# Predictions of a model fitted to DFT for possibly hypothetical materials (not simulated directly)

## Co3 Mn1 (No. 139)
ML-r²SCAN results
DOS(E_F): 0.64 per eV per atom